Q: What does ML-RPBE give for the (101) surface of La3SiSb3 [P4/nmm]?
A: The RPBE-calculated adsorption energy E_ads for CO is -0.83 eV.

Q: What does ML-r2SCAN meta-GGA give for the (11-1) surface of Sr2BiOsO6 [C2/m]?
A: The DFT-r2SCAN adsorption energy of atomic hydrogen is -0.58 eV.

Q: What does an ML model of the study of adsorption in HSE06+D4 (starting from r²SCAN's structures) give for the (114) surface of Fe3Pt4Si [I4/mmm]?
A: The hydrogen adsorption energy E_ads at the HSE06-D4 level is -0.68 eV.

Q: What does an ML model of the study of adsorption in HSE06 (starting from r²SCAN's structures) give for tetragonal As6P2Pd11 (001) [I4/mmm]?
A: The DFT-HSE06 adsorption energy of atomic hydrogen is -0.19 eV.

Q: What does an ML model of the study of adsorption in HSE06 (starting from r²SCAN+rVV10's structures) give for tetragonal Cu2BeSiTe4 (100) [I-4]?
A: The DFT-HSE06 adsorption energy of atomic sulfur is -1.42 eV.

Q: What does an ML model of the study of adsorption in HSE06 (starting from r²SCAN's structures) give for monoclinic Sr4SiTi2O10 (001) [P2_1]?
A: The energy of adsorption of CO from the Heyd–Scuseria–Ernzerhof (HSE06) functional is -0.57 eV.

Task: estimate the ML-RPBE result for rhombohedral LaYPt10 (10-14) [R-3].
Answer: RPBE-calculated adsorption energy E_ads for OH -0.52 eV

Task: estimate the ML model of the study of adsorption in HSE06 (starting from r²SCAN's structures) result for the (10-11) surface of Nb4NiSb [R3].
Answer: DFT-HSE06 adsorption energy of atomic hydrogen -1.12 eV

Task: estimate the ML-r2SCAN meta-GGA result for orthorhombic ThCoH3 (021) [Cmcm].
Answer: DFT-r2SCAN adsorption energy of atomic sulfur -2.44 eV

Task: estimate the ML-RPBE result for the (031) surface of In2Te [Immm].
Answer: RPBE ΔE_ads(*N) 1.66 eV

Q: What does ML-RPBE give for cubic AuPbGa (110) [P2_13]?
A: The RPBE ΔE_ads(*H) is 0.23 eV.

Task: estimate the ML-RPBE result for trigonal CaLaAl4Si4 (10-11) [P-3m1].
Answer: RPBE-calculated adsorption energy E_ads for CO -0.56 eV